# A fitted model's guesses for possibly hypothetical materials (not simulated directly)

compound; functional; remark; ΔE_form [eV per atom]
amorphous silicon lithium aluminum oxide (Si0.67Li0.17Al0.16O1.665); ML-r2SCAN+rVV10; a learned potential made the glass; -3.0
a-Al13.4Sc13Zr12.5B4.3O28.4N28.4; ML-r2SCAN+rVV10; a learned potential made the glass; -2.5
a-Sb-Se-Ge (30 at.% Se and 21 at.% Ge, balance Sb); ML-r2SCAN+rVV10; a learned potential made the glass; 0.0
amorphous Si80N20 oxide; ML-r2SCAN+rVV10; a learned potential made the glass; -2.7
amorphous La42Nb34Zr24 oxide; ML-r2SCAN+rVV10; a learned potential made the glass; -3.5
amorphous Bi39H44W17 at 2.176 g/cm³; ML-r2SCAN+rVV10; a learned potential made the glass; 0.2
amorphous Sn36Si31In27Zn6 oxide; ML-r2SCAN+rVV10; a learned potential made the glass; -2.1
amorphous scandium hafnium aluminum lanthanum oxide (Sc0.36Hf0.32Al0.16La0.16O1.66); ML-r2SCAN+rVV10; a learned potential made the glass; -3.7
amorphous lanthanum tellurium gallium titanium oxide (La0.58Te0.29Ga0.1Ti0.03O1.66); ML-r2SCAN+rVV10; a learned potential made the glass; -2.8
amorphous Mo43Al35Co13Zr9 oxide; ML-r2SCAN+rVV10; a learned potential made the glass; -2.6
amorphous Zn-Ta-P alloy (23 at.% Ta and 14 at.% P, balance Zn); ML-r2SCAN; a learned potential made the glass; 0.0
amorphous silicon aluminum barium oxide (Si0.73Al0.23Ba0.04O1.845); ML-r2SCAN+rVV10; a learned potential made the glass; -3.0